Estimates, from a fitted model

# ML-estimated volume per atom V₀ [Å³ per atom]; ML-estimated formation enthalpy [eV/atom]
KLa6Th2 = 38.6 -0.01
Cl6K2Po = 29.6 -1.46
UFe0.97B0.03S3 = 19.27 -1.32
CsGaO10Ta2U (P-1) = 15.85 -2.92
ThNiS3 = 19.15 -1.53
Ca4Cs2O16Si4U = 15.12 -3.24
Se15Th7Tl2 = 26.9 -1.81
Cd5CoU = 20.7 -0.06